Within ML-PBEsol + spin-orbit coupling, In$_{3}$MgNi [P2$_{1}$/m] is found to have an electrical resistivity at 300 K of 16.0 μΩ·cm.

Within ML-DFT-r2SCAN, LaPd$_{5}$Sc$_{4}$ [P4/mmm] is found to have an electrical resistivity at 300 K of 18.1 μΩ·cm.